Estimated by a model fitted to DFT

compound & system & functional & remark & result \\
\hline
4H-carborundum & potassium at an interstitial site paired with a gallium atom occupying a silicon lattice site & ML-HSE06 & - & binding energy (positive if they attract) (Ga_Si(-1) + K_i(+1) → Ga_Si–K_i(0)) 0.68 eV \\
theta-aluminum(III) oxide & carbon at an interstitial site paired with a magnesium atom occupying an aluminum lattice site & ML-HSE06 & shallow levels aren't counted & transition level above valence band (-1/-2) 5.44 eV \\